Estimates, from a fitted model

In the case of MgH12Se6Cl2, the room-temperature ML-estimated refractive index is 1.94.

In the case of NaSr3VO6, the room-temperature ML-estimated energy gap is 2.73 eV.